Within ML-r²SCAN, Ti5Te4 on top of BeTe(001) is found to have an interface energy of 0.3 J m⁻². Within ML-r²SCAN, Ir2Si on top of BeTe(110) is found to have an interface energy of 1.2 J m⁻². Within ML-r²SCAN, NbGa3 on top of Si(100) is found to have an interface energy of 1.1 J m⁻². Within ML-r²SCAN, Pt on top of CdS(0001) is found to have an interface energy of 0.8 J m⁻². NbS on top of β-Ga2O3(100) was studied in ML-r²SCAN, where its interface energy equals 0.0 J m⁻². Au5Sn on top of GaN(0001) was studied in ML-r²SCAN, where its interface energy equals 0.9 J m⁻². Within ML-r²SCAN, HfMo2 on top of InGaP2(001) is found to have an interface energy of -0.1 J m⁻². LaIr5 on top of β-Ga2O3(-201) was studied in ML-r²SCAN, where its interface energy equals -0.5 J m⁻².